Estimated by a model fitted to DFT

compound & space group & system & functional & remark & result \\
\hline
cassiterite (SnO$_2$) & - & complex of a substitutional C impurity at the O site and the Sn vacancy & estimated HSE & shallow levels aren't counted & E$_c$ − ε(−1/0) 0.13 eV \\
monoclinic HfZrO$_4$ & Pc, No. 7 & complex of a substitutional C impurity at the O site and a Cu interstitial, ordered alloy structure & ML-estimated HSE & shallow levels aren't counted & E$_c$ − ε(−1/+1) 2.73 eV \\
diamond cubic Si & Fd-3m & Ge on Si's site next to interstitial vanadium (V, which isn't a vacancy) & ML-estimated HSE & shallow levels aren't counted & E$_c$ − ε(+1/+2) 0.76 eV \\
GaAs & - & complex of a substitutional Li impurity at the Ga site and a substitutional Te impurity at the As site & ML-estimated HSE & shallow levels aren't counted & E$_c$ − ε(−1/0) 1.28 eV \\